formula & space group & case & method & remark & result \\
\hline
rhombohedral InScN2 & R-3m & vacant Sc site & an ML model of the study of a defect (r²SCAN, against HSE06's band edges) & further charges may be stable & formation energy of the defect with the Fermi level at mid-gap, under growth conditions that favour it 4.17 eV \\
TiRhCuZn & I-4m2 & (112) surface & ML-r2SCAN & - & workfunction 4.47 eV \\
Pb(111)/1L BiOBr & - & - & ML-r²SCAN+rVV10 & - & W_ad (unrelaxed) 0.31 J/m^2 \\
amorphous MgSiHfTiOx (Mg:Si:Hf:Ti = 61:21:14:4) & - & - & ML-r²SCAN+rVV10 & a learned potential made the glass & Young's modulus 120 GPa \\
β-Al1.5Ga0.5O3/β-Al1.25Ga0.75O3 on β-Al0.5In0.25Ga1.25O3(001) & - & - & an ML model of a dielectric-dependent hybrid+SOC & this method failed a lab check & conduction-band offset (β-Al1.25Ga0.75O3 minus β-Al1.5Ga0.5O3) -0.18 eV \\
amorphous SiScAlYOx (Si:Sc:Al:Y = 37:34:20:9) & - & - & an ML model of a learned potential & - & mass density 3.17 g/cm3 \\
NbN(100)/1L GaTe & - & - & ML-r²SCAN+rVV10 with HSE06 band edges & this method failed a lab check & Schottky barrier to the conduction band 0.28 eV \\
orthorhombic In2Sb2Ir3Pt & Pmmn & - & ML-r2SCAN & - & intraband plasma frequency 4.48 eV \\
film of NaF(100) (Fm-3m) on BiOF(001) (P4/nmm) & - & - & ML-r²SCAN+rVV10 with HSE06 band edges & - & valence-band offset (NaF minus BiOF) -1.41 eV \\
tetragonal Ba4SnAs4 & P4_2/nmc & calculated at 300 K & ML-r²SCAN+rVV10 & - & κ_L (isotopically pure) 1.25 W m-1 K-1 \\
P63/mmc MoS2(0001) on I4/m Ba2CaWO6(001) & - & - & ML-r²SCAN+rVV10 & this method failed a lab check & W_sep 0.47 J/m^2 \\
P21/m Ir4Si5(100) on P4mm BaTiO3(110) & - & - & ML-r²SCAN+rVV10 & this method failed a lab check & W_sep 1.81 J/m^2 \\
Ru3Si deposited on a-SiO2 & - & - & ML-r2SCAN & a learned potential made the glass & W_sep (unrelaxed) 0.65 J/m^2 \\
hexagonal CoFeAl2GaO7 & P6_3mc & - & ML-r²SCAN+U & - & estimated band gap 1.78 eV \\
monoclinic Mn5Se5Br2Cl3O20 & C2/c & - & ML-r²SCAN+U & - & effective mass of holes 11.0 mₑ \\
trigonal LiYMgBN3 & P3m1 & N-on-B antisite defect & ML-DD-RSH-CAM & further charges may be stable & (0/−) charge transition level above the VBM 3.31 eV \\